Surrogate-model predictions

surrogate r2SCAN+rVV10 gives an Ag(100)/Co₂MnSi(110) stack a W_sep of 2.6 J/m2.
surrogate r2SCAN+rVV10 predicts that a NdZn(110)/LaRu₂(110) stack has a W_sep of 3.34 J/m2.
surrogate r2SCAN+rVV10 gives an InP(100)/InAs(100) stack a W_sep of 3.15 J/m2.
surrogate r2SCAN+rVV10 predicts that a LaMg₃(111)/Ti₃AlC₂(0001) stack has a W_sep of 2.62 J/m2.